Values estimated by a neural network for known or invented materials:

RbSCl3 (space group Pm-3m) was studied in ML-r²SCAN+rVV10, where its bulk modulus K equals 21 GPa. Within ML-r2SCAN, Rh5GaB2 (space group Immm) is found to have a ΔHf of -0.4 eV per atom. Within ML-r2SCAN, a dilute Se solute in Ru (space group P63/mmc) is found to have an impurity solution energy relative to its pure element of 1.9 eV. Within ML-r²SCAN+rVV10 with HSE06 band edges, I4/mmm SrO2(001) on Fm-3m Rb2TeCl6(111) is found to have a VBM of SrO2 relative to Rb2TeCl6 of 0.7 eV. La7ZnIn4Mo6 (space group C2/c) was studied in ML-r2SCAN, where its estimated band gap Eg equals 0.0 eV. Within ML-r²SCAN+rVV10, ML zirconium trisulfide on a copper(110) electrode is found to have an ideal work of separation (unrelaxed) of 2.0 J/m2. Within ML-r2SCAN, a-Zn0.84Ga0.09Al0.04W0.03O1.125 (remark: a learned potential made the glass) is found to have a low-frequency dielectric constant of 13. the SmLu3 (0001) surface (space group P6_3/mmc) was studied in an ML model of the study of adsorption in HSE06 (starting from r²SCAN's structures), where its hybrid-DFT (HSE06) adsorption energy for *O equals -3.6 eV. the La3Pd4Al4 (110) surface (space group Immm) was studied in ML-r2SCAN, where its work function φ equals 3.1 eV. Within ML-r²SCAN+rVV10, silver(111) deposited on antimony trioxide (100) (remark: this method failed a lab check) is found to have an ideal work of separation (W_sep) of 0.4 J/m2. Tin hopping between interstitial positions in Y3Zn4Sn2 (space group C2/m) (path: the easiest) was studied in ML-r²SCAN on a learned potential's paths, where its diffusion energy barrier equals 0.6 eV. Within ML-r²SCAN+D3, amorphous As28Ga16Te14Se42 (remark: a learned potential made the glass) is found to have a formation energy E_f of -0.2 eV per atom.